Compound; Symmetry; Method; me* (DOS) [m₀]
CsRbTh2S5; P2/m; ML-r2SCAN+rVV10; 1.22
Cs2WBr5Cl; Fmm2, no. 42; ML-r2SCAN+U+rVV10; 2.55
Rb2KGaH6; Fm-3m; ML-r2SCAN meta-GGA; 0.46
Ag2CdCr2O8; Amm2, no. 38; ML-r2SCAN meta-GGA; 5.3
C32H32Ge2O4Zn; C2, no. 5; ML-r2SCAN+rVV10; 6.2
NiP2Se4; C2/m, no. 12; ML-r2SCAN+rVV10; 1.76
CaB2Se4; P4/nmm, no. 129; ML-r2SCAN+rVV10; 0.52
Ba3RaCaSe6; P1, no. 1; ML-r2SCAN+rVV10; 2.7